# Values estimated by a neural network

According to ML-DFT (r2SCAN), CaMgO<sub>6</sub>PbW (space group Pc, #7) (T/K = 300) has a lattice contribution to thermal conductivity in the isotopically pure limit of 1.80 W/(m·K).